Machine-learning estimates, not calculations

ML-estimated HSE06 gives the Pt<sub>Si</sub>–Pd<sub>Si</sub> center in c-Si a binding energy (isolated defects minus complex) for neutral defects of 1.22 eV.

ML-predicted HSE06 gives the Cu<sub>i</sub>–Al<sub>Sc</sub> center in cubic Sc<sub>2</sub>O<sub>3</sub> a binding energy (isolated defects minus complex) for (Al<sub>Sc</sub>-Cu<sub>i</sub>)<sup>•••</sup> from Al<sub>Sc</sub><sup>•</sup> + Cu<sub>i</sub><sup>••</sup> of 0.54 eV.

ML-predicted HSE06 gives the N<sub>i</sub>–N<sub>O</sub> center in B4 ZnO a binding energy (isolated defects minus complex) for (N<sub>O</sub>-N<sub>i</sub>)<sup>•••</sup> from N<sub>O</sub><sup>•</sup> + N<sub>i</sub><sup>••</sup> of 2.12 eV.

ML-predicted HSE06 gives Ga on In's site next to interstitial Fe in zinc-blende InP (space group F-43m) a binding energy (isolated defects minus complex) for (Ga<sub>In</sub>-Fe<sub>i</sub>)<sup>×</sup> from Ga<sub>In</sub><sup>×</sup> + Fe<sub>i</sub><sup>×</sup> of 0.1 eV.

ML-HSE06 predicts that Ge on Ga's site next to interstitial K in wurtzite GaN (space group P63mc) has a binding energy (isolated defects minus complex) for (Ge<sub>Ga</sub>-K<sub>i</sub>)<sup>••</sup> from Ge<sub>Ga</sub><sup>•</sup> + K<sub>i</sub><sup>•</sup> of -0.44 eV.

surrogate HSE06 gives the Ni<sub>i</sub>–V<sub>Al</sub> center in α-Al<sub>2</sub>O<sub>3</sub> (space group R-3c, no. 167) a binding energy (isolated defects minus complex) for (V<sub>Al</sub>-Ni<sub>i</sub>)<sup>×</sup> from V<sub>Al</sub>′′ + Ni<sub>i</sub><sup>••</sup> of 4.16 eV.

estimated HSE06 gives the Y<sub>Zr</sub>–Mo<sub>Zr</sub> center in monoclinic ZrO<sub>2</sub> (space group P2<sub>1</sub>/c, no. 14) a binding energy (isolated defects minus complex) for (Mo<sub>Zr</sub>-Y<sub>Zr</sub>)′ from Mo<sub>Zr</sub><sup>×</sup> + Y<sub>Zr</sub>′ of 0.09 eV.

ML-estimated HSE06 predicts that the S<sub>Si</sub>–Cd<sub>C</sub> center in 4H-SiC (space group P6<sub>3</sub>mc, no. 186) has a binding energy (isolated defects minus complex) for neutral defects of 4.58 eV.

estimated HSE06 gives the Te<sub>O</sub>–N<sub>O</sub> center in m-HfO<sub>2</sub> a binding energy (isolated defects minus complex) for (N<sub>O</sub>-Te<sub>O</sub>)′ from N<sub>O</sub>′ + Te<sub>O</sub><sup>×</sup> of 0.28 eV.

surrogate HSE06 predicts that the Ti<sub>Mo</sub>–B<sub>Mo</sub> center in 2H-MoS<sub>2</sub> (space group P6<sub>3</sub>/mmc, no. 194) has a binding energy (isolated defects minus complex) for neutral defects of 0.56 eV.

ML-HSE06 gives the Li<sub>i</sub>–Cl<sub>O</sub> center in monoclinic Ga<sub>2</sub>O<sub>3</sub> a binding energy (isolated defects minus complex) for Fermi level in the middle of the gap of -0.35 eV.

ML-HSE06 gives the N<sub>i</sub>–Li<sub>Ga</sub> center in cubic GaP a binding energy (isolated defects minus complex) for (Li<sub>Ga</sub>-N<sub>i</sub>)′′′ from Li<sub>Ga</sub>′′ + N<sub>i</sub>′ of -0.57 eV.

estimated HSE06 gives the F<sub>i</sub>–Sn<sub>C</sub> center in cubic diamond (C) a binding energy (isolated defects minus complex) for (Sn<sub>C</sub>-F<sub>i</sub>)′ from Sn<sub>C</sub><sup>×</sup> + F<sub>i</sub>′ of 0.04 eV.

ML-estimated HSE06 predicts that the C<sub>i</sub>–Re<sub>Ga</sub> center in zinc-blende GaAs (space group F-43m, no. 216) has a binding energy (isolated defects minus complex) for (Re<sub>Ga</sub>-C<sub>i</sub>)<sup>•</sup> from Re<sub>Ga</sub><sup>•</sup> + C<sub>i</sub><sup>×</sup> of 0.85 eV.

ML-estimated HSE06 gives the Cl<sub>i</sub>–F<sub>O</sub> center in α-SnO (space group P4/nmm, no. 129) a binding energy (isolated defects minus complex) for (F<sub>O</sub>-Cl<sub>i</sub>)<sup>••</sup> from F<sub>O</sub><sup>•</sup> + Cl<sub>i</sub><sup>•</sup> of 0.02 eV.

ML-estimated HSE06 predicts that Zn on B's site next to interstitial H in cubic BAs (space group F-43m) has a binding energy (isolated defects minus complex) for (Zn<sub>B</sub>-H<sub>i</sub>)<sup>×</sup> from Zn<sub>B</sub>′ + H<sub>i</sub><sup>•</sup> of 1.17 eV.